A (11-20)-oriented surface of rhombohedral NiZrO3 in R3c was studied in ML-r2SCAN+U, where its mean in-plane tensile surface stress equals 1.41 N/m.

A (10-10)-oriented surface of trigonal LaH3 in P-3c1 was studied in ML-r2SCAN, where its mean in-plane tensile surface stress equals 0.29 N/m.

A (100)-oriented surface of orthorhombic CoHf in Pmma was studied in ML-r2SCAN, where its mean in-plane tensile surface stress equals 1.77 N/m.

Within ML-r2SCAN, a (100)-oriented surface of tetragonal V5Sn2 in P41212 is found to have a mean in-plane tensile surface stress of 1.12 N/m.

A (010)-oriented surface of monoclinic ScAgS2 in C2/m was studied in ML-r2SCAN, where its mean in-plane tensile surface stress equals 0.39 N/m.

Within ML-r2SCAN+U+rVV10, a (11-20)-oriented surface of rhombohedral Co2Cu3GeF18 in R3m is found to have a mean in-plane tensile surface stress of 0.46 N/m.

A (100)-oriented surface of monoclinic La4N2O3 in C2/c was studied in ML-r2SCAN+rVV10, where its mean in-plane tensile surface stress equals 0.90 N/m.

Within ML-r2SCAN+U, a (01-1)-oriented surface of triclinic Ca4Zn2SeO7 in P1 is found to have a mean in-plane tensile surface stress of 0.43 N/m.

The (210) surface of CuMg2AlS4 in Pmn21 was studied in ML-r2SCAN, where its mean in-plane tensile surface stress equals -0.01 N/m.

Within ML-r2SCAN, a (100)-oriented surface of monoclinic Nb2S5 in C2/c is found to have a mean in-plane tensile surface stress of 0.41 N/m.

Within ML-r2SCAN+rVV10, a (010)-oriented surface of orthorhombic Ca3Zn2TeSe4 in Fdd2 is found to have a mean in-plane tensile surface stress of 0.29 N/m.

A (100)-oriented surface of monoclinic Al3H12C14Br9N8 in P21/c was studied in ML-r2SCAN+rVV10, where its mean in-plane tensile surface stress equals 0.09 N/m.

A (100)-oriented surface of orthorhombic Zn3Cd2Cu2Ag3Te20 in Pmmm was studied in ML-r2SCAN+rVV10, where its mean in-plane tensile surface stress equals 0.55 N/m.

Within ML-r2SCAN, a (116)-oriented surface of orthorhombic LaMgZn10 in Pmmm is found to have a mean in-plane tensile surface stress of 1.18 N/m.

A (10-1)-oriented surface of monoclinic ZnTe2S in P21/m was studied in ML-r2SCAN+rVV10, where its mean in-plane tensile surface stress equals 0.10 N/m.

Within ML-r2SCAN, a (001)-oriented surface of tetragonal KAuO in I4/mmm is found to have a mean in-plane tensile surface stress of 0.28 N/m.

Within ML-r2SCAN, the (100) surface of Hf3Ge in P42/n is found to have a mean in-plane tensile surface stress of 1.39 N/m.

A (100)-oriented surface of orthorhombic YPd5Si2 in Immm was studied in ML-r2SCAN, where its mean in-plane tensile surface stress equals 1.53 N/m.

Within ML-r2SCAN+rVV10, a (001)-oriented surface of orthorhombic MgBrCl in Pnma is found to have a mean in-plane tensile surface stress of 0.07 N/m.

Within ML-r2SCAN, a (110)-oriented surface of orthorhombic Sc2Ag21Bi3F30 in Imm2 is found to have a mean in-plane tensile surface stress of 0.13 N/m.

The (01-1) surface of Ca3Sc5InCo12Pt2 in P-1 was studied in ML-r2SCAN, where its mean in-plane tensile surface stress equals 1.26 N/m.

A (021)-oriented surface of triclinic CsNiCl3 in P1 was studied in ML-r2SCAN+U+rVV10, where its mean in-plane tensile surface stress equals 0.07 N/m.

Within ML-r2SCAN, a (10-2)-oriented surface of monoclinic Ba2GeO3 in P21/m is found to have a mean in-plane tensile surface stress of 0.44 N/m.

Within ML-r2SCAN+rVV10, the (10-3) surface of Tl3BiSb2S8 in P21 is found to have a mean in-plane tensile surface stress of 0.14 N/m.